Estimates, from a fitted model

Columns: ML-estimated volume per atom [Å³]; ML-estimated Debye temperature Θ_D [K]; ML-estimated enthalpy of formation [eV/atom]; ML-estimated thermal conductivity κ [W/(cm K)]
BiV<sub>2</sub>ON<sub>9</sub>H<sub>6</sub>W: 11.65 305 -0.32 0.0215
BaPd1.7Ni0.3Sb2: 23.8 219 -0.81 0.202
C10H8O2Br2N2Pt: 12.87 197 -0.13 0.0191
KPdCl<sub>3</sub>O<sub>9</sub>: 15.53 217 -0.42 0.0170
Sm4Co4Sn: 21.5 233 -0.34 0.0236
KNbAgS<sub>3</sub>: 23.1 211 -1.01 0.0072
Zr2P3H27N8: 10.45 309 -0.34 0.0260
As<sub>0.8</sub>Ta<sub>0.2</sub>S<sub>7</sub>IF<sub>6</sub>: 22.2 161 -1.03 0.0099
CaAl0.16Co0.8924Si1.92Ni0.0276O6: 11.11 610 -2.94 0.0392
Ho<sub>2</sub>AlAu<sub>2</sub>: 21.5 213 -0.84 0.121
RuSi<sub>2</sub>Ge<sub>3</sub>: 16.44 452 -0.18 0.064
ScCo<sub>2</sub>Ge: 13.29 440 -0.61 0.245
SrYbMo<sub>2</sub>O<sub>8</sub>: 14.16 354 -2.78 0.0285
LuH18C3Se3O18F9 (P63/m): 11.27 257 -1.38 0.0099
LaFeSb3: 24.5 235 -0.60 0.0343
V<sub>2</sub>NS: 11.41 575 -1.10 0.101
LiH6Ga4P2F: 14.42 297 -0.47 0.0209
ScNi2.4Cu1.6Zn: 13.39 378 -0.36 0.399
Mg<sub>2</sub>RhI: 22.7 209 -0.62 0.195
Ce<sub>2</sub>CuAsS<sub>5</sub>: 21.6 282 -1.50 0.0108
GdTb<sub>5</sub>Pb<sub>3</sub>: 28.8 185 -0.67 0.0401
KNa<sub>2</sub>Mn<sub>3</sub>P<sub>4</sub>FO<sub>14</sub>: 12.33 490 -2.58 0.0173
KSc<sub>1.92</sub>Cr<sub>0.08</sub>F<sub>7</sub> (Cmmm): 14.34 436 -3.99 0.0320
Fe<sub>3</sub>Te<sub>4</sub>H<sub>24</sub>C<sub>6</sub>N<sub>6</sub>: 11.60 247 -0.15 0.0200
Cs<sub>4</sub>Be<sub>3</sub>Te<sub>5</sub>: 36.7 145 -0.90 0.0106
Ca2NaBiO4: 14.80 363 -2.35 0.0215
KBaAs: 35.9 183 -0.94 0.0107
NaMnH<sub>6</sub>Pb<sub>5</sub>N<sub>3</sub>O: 16.11 168 -0.23 0.0179
CaK<sub>0.96</sub>CNi<sub>0.04</sub>FO<sub>3</sub>: 14.49 415 -2.64 0.0211
Tm2Sr2ZnPdO8 (Pnma): 12.92 414 -2.79 0.0135
MnGa<sub>13</sub>: 17.53 287 -0.09 0.262
TiPtSe: 16.99 259 -0.91 0.0245